1. UNi₂Si₂ (P2/m, no. 10): ML-r2SCAN plasma frequency 2.3 eV